Estimated by a model fitted to DFT

{"compound": "anatase (TiO2)", "system": "Al at a site normally held by Ti in the first coordination shell of Zr occupying one Ti site", "method": "estimated HSE06", "neutral-state association energy [eV]": 0.03}
{"compound": "alpha-BeO", "system": "Ga on O's site next to Se on O's site", "method": "ML-HSE06", "binding energy (positive if they attract) (Ga_O(+3) + Se_O(+2) → Ga_O–Se_O(+5)) [eV]": -0.44}
{"compound": "zinc-blende GaAs", "system": "nearest-neighbor pair of interstitial sodium and a vacancy on the gallium site", "method": "estimated HSE06", "complex binding energy for total charge 0 [eV]": 0.64}
{"compound": "MgO", "space_group": "Fm-3m", "system": "nearest-neighbor pair of a V_Mg vacancy and the Mg vacancy", "method": "ML-estimated HSE06", "binding energy (positive if they attract) (v_Mg(-1) + v_Mg(0) → v_Mg–v_Mg(-1)) [eV]": 1.45}
{"compound": "monoclinic HfO2", "system": "Ta-on-Hf substitution with interstitial Fe as its nearest neighbour", "method": "ML-HSE06", "complex binding energy for total charge +3 [eV]": -0.3}
{"compound": "fluorite CaF2", "system": "interstitial H beside Be in place of one Ca atom", "method": "ML-HSE06", "binding energy associated with Be_Ca(0) + H_i(-1) → Be_Ca–H_i(-1) [eV]": 1.63}
{"compound": "β-Ga2O3", "system": "complex of a Mo atom occupying a Ga site and Zn replacing a Ga atom", "method": "surrogate HSE06", "binding energy (positive if they attract) (Mo_Ga(+3) + Zn_Ga(-1) → Mo_Ga–Zn_Ga(+2)) [eV]": 1.31}
{"compound": "α-Al2O3", "system": "Be at an interstitial site immediately neighbouring substitutional Hf on the Al site", "method": "ML-estimated HSE06", "binding energy (positive if they attract) (between neutral defects) [eV]": 1.51}